## AlGa4Sr2Ge3 (P-4m2, no. 115)
ML-r2SCAN results
predicted band gap with spin-orbit coupling: 0.00 eV